Learned estimates of DFT results for real and hypothetical materials:

Crystal & Space group & Method & Result \\
\hline
Cr$_{2}$O$_{3}$ (chromium sesquioxide) & #56 & ML-r²SCAN & r2SCAN high-frequency relative permittivity 6.0 \\
Al2ZrO5 & Cmc21 & ML-r2SCAN0 & electronic dielectric constant 3.0 \\
Hg$_{4}$Te$_{3}$Se & #115 & ML-HSE & electronic dielectric constant 12 \\
CsNa2Ca2I6Cl & Pnma & ML-r²SCAN & r2SCAN high-frequency relative permittivity 3.1 \\